Rough figures, taken from calculations and perturbed at random

approximate HSE gives Hf substituting for In next to interstitial O (Hf_In–O_i) in InGaZnO4 (IGZO) (P2/m, no. 10) (atomically ordered alloy) a trap depth E_c − E_t (+2/+1) of 2.53 eV.
approximate HSE predicts that Ga substituting for Si next to S substituting for O (Ga_Si–S_O) in α-quartz silica (P3221, no. 154) has a donor ionization energy (+1/0) of 5.62 eV.
approximate HSE gives Ti substituting for Hf next to Y substituting for Hf (Ti_Hf–Y_Hf) in m-hafnium oxide (remark: the host may rearrange around Ti_Hf–Y_Hf(+1)) a donor ionization energy (+1/0) of 5.36 eV.
approximate HSE gives interstitial H (H_i) in 2H-molybdenum disulfide a trap depth E_c − E_t (0/-1) of 0.42 eV.
approximate HSE predicts that N substituting for O next to N substituting for O (N_O–N_O) in beta-gallium oxide (C2/m, no. 12) has a trap depth E_c − E_t (+3/+2) of 2.14 eV.
approximate HSE gives Mg substituting for Si next to P substituting for C (Mg_Si–P_C) in 4H-silicon carbide a trap depth E_c − E_t (0/-1) of 2.47 eV.
approximate HSE predicts that Sc on Zr's site next to Si on Zr's site in monoclinic ZrO2 (P21/c) (remark: the host may rearrange around Sc_Zr–Si_Zr(+1)) has a donor ionization energy (+1/0) of 4.04 eV.
approximate HSE predicts that Ca on Al's site next to Mg on Al's site in wurtzite AlN (P63mc) has a trap depth E_c − E_t (0/-1) of 4.32 eV.
approximate HSE gives Y substituting for Ge next to interstitial H (Y_Ge–H_i) in alpha-quartz germanium dioxide (P3121, no. 152) (remark: the host may rearrange around Y_Ge–H_i(+2)) a trap depth E_c − E_t (+2/+1) of 4.48 eV.
approximate HSE gives La on Zr's site next to W on Hf's site in HfZrO4 (Pc) (an ordered alloy) (remark: some electrons of La_Zr–W_Hf(-4) may be the host's own) a trap depth E_c − E_t (-3/-4) of 0.18 eV.
approximate HSE predicts that Cl substituting for O next to Zn substituting for Cu (Cl_O–Zn_Cu) in Cu2O (cuprous oxide) (Pn-3m, no. 224) (remark: Cl_O–Zn_Cu(+2) is lower with its parts further apart) has a trap depth E_c − E_t (+2/+1) of 1.94 eV.
approximate HSE predicts that C substituting for N next to an O vacancy (C_N–V_O) in sinoite (disilicon dinitride oxide) has a donor ionization energy (+1/0) of 4.53 eV.
approximate HSE predicts that C at a substitutional site next to a Si vacancy (C_Si–V_Si) in silicon-I has a trap depth E_c − E_t (0/-1) of 1.02 eV.
approximate HSE gives Mn substituting for Ga next to interstitial Ga (Mn_Ga–Ga_i) in hexagonal gallium nitride (remark: Mn_Ga–Ga_i(+2) has rearranged away from the named sites; Mn_Ga–Ga_i(+1) has rearranged away from the named sites) a trap depth E_c − E_t (+2/+1) of 0.76 eV.